Surrogate-model predictions

surrogate r2SCAN+rVV10 run on TaAs2(10-1) [C2/m] on top of TbHg(111) [Pm-3m] finished: work of separation = 2.6 J/m²
surrogate r2SCAN+rVV10 run on CrO2(110) [P4_2/mnm] on top of Sb(0001) [R-3m] finished: work of separation = 1.02 J/m²
surrogate r2SCAN+rVV10 run on PaIr3(110) [Pm-3m] on top of Mo3Al2C(100) [P4_132] finished: work of separation = 4.7 J/m²
surrogate r2SCAN+rVV10 run on Zr(0001) [P6_3/mmc] on top of KHgF3(100) [Pm-3m] (remark: this method failed a lab check: work of separation) finished: work of separation = 5.5 J/m²
surrogate r2SCAN+rVV10 run on LaCu2(10-11) [P6/mmm] on top of PrPt2(100) [Fd-3m] finished: work of separation = 2.72 J/m²
surrogate r2SCAN+rVV10 run on PrCd(110) [Pm-3m] on top of MoO2(100) [P2_1/c] finished: work of separation = 2.28 J/m²
surrogate r2SCAN+rVV10 run on CsF(100) [Fm-3m] on top of Sr2Ta2O7(010) [Cmcm] finished: work of separation = 0.48 J/m²
surrogate r2SCAN+rVV10 run on Fdd2 Y3Ge5(001) on F-43m BAs(110) (remark: this method failed a lab check: work of separation) finished: work of separation = 1.35 J/m²
surrogate r2SCAN+rVV10 run on Hf5Si3(10-10) [P6_3/mcm] on top of Fe4N(100) [Pm-3m] finished: work of separation = 4.72 J/m²
surrogate r2SCAN+rVV10 run on GaP(100) [F-43m] on top of Si3Ge(112) [P-4m2] [diamond structure (110)] finished: work of separation = 2.31 J/m²
surrogate r2SCAN+rVV10 run on Fm-3m Co2FeSi(110) on Cmcm InPO4(112) (remark: this method failed a lab check: work of separation) finished: work of separation = 1.35 J/m²
surrogate r2SCAN+rVV10 run on Hf(10-10) [P6_3/mmc] on top of LuIr2(100) [Fd-3m] finished: work of separation = 5.12 J/m²
surrogate r2SCAN+rVV10 run on TiSe(10-10) [P6_3/mmc] on top of Zr2Si(001) [I4/mcm] finished: work of separation = 2.67 J/m²
surrogate r2SCAN+rVV10 run on Pt3Sn(111) on BeAl2O4(101) (olivine structure) (remark: this method failed a lab check: a work of adhesion's change between two substrates) finished: work of separation = 1.31 J/m²
surrogate r2SCAN+rVV10 run on PaIr3(110) [Pm-3m] on top of ScPt3(100) [Pm-3m] finished: work of separation = 4.34 J/m²
surrogate r2SCAN+rVV10 run on MoSi2(001) [I4/mmm] on top of Ar(111) [Fm-3m] (remark: this method failed a lab check: work of separation) finished: work of separation = 0.19 J/m²
surrogate r2SCAN+rVV10 run on RbHoSe2(10-14) [R-3m] on top of RbLuO2(10-14) [R-3m] finished: work of separation = 0.68 J/m²
surrogate r2SCAN+rVV10 run on I41/a SrMoO4(001) on Pm-3m SrTiO3(100) finished: work of separation = 1.25 J/m²
surrogate r2SCAN+rVV10 run on Ni3Se2(10-11) [R32] on top of ScAl3(100) [Pm-3m] finished: work of separation = 2.27 J/m²
surrogate r2SCAN+rVV10 run on Cu3NbSe4(100) [P-43m] on top of Al2O3(100) [C2/m] finished: work of separation = 0.56 J/m²
surrogate r2SCAN+rVV10 run on P21/m Ta2Se3(10-1) on P63/mmc Zr3Al3C5(0001) finished: work of separation = 1.51 J/m²
surrogate r2SCAN+rVV10 run on PdGe(111) [Pnma] on top of Ta3B2(111) [P4/mbm] finished: work of separation = 3.73 J/m²
surrogate r2SCAN+rVV10 run on Ni2Si(100)–Ga(010) interface (remark: this method has passed no lab check, and failed one on pairs that react) finished: work of separation = 2.71 J/m²
surrogate r2SCAN+rVV10 run on B2O3(01−11)–RuAl(110) interface (remark: this method failed a lab check: a work of adhesion's change between two substrates) finished: work of separation = 0.61 J/m²